Task: estimate the ML-HSE06 hybrid DFT result for cubic HgNb<sub>2</sub>Se<sub>4</sub> (space group Fd-3m, No. 227).
Answer: estimated band gap E<sub>g</sub> 0.00 eV

Q: What does ML-r2SCAN+rVV10 give for AgNa3Tl (space group Cmmm)?
A: The ΔH<sub>f</sub> is -0.06 eV per atom.